ML-r2SCAN+U+rVV10 predicts that CoO3N2H4 in Amm2, no. 38 has a predicted E_g (direct) of 2.69 eV.